{"formula": "yttrium hydroxide", "sg": "R-3, #148", "xc": "ML-r2SCAN meta-GGA", "volume per atom [A^3/atom]": 9.83}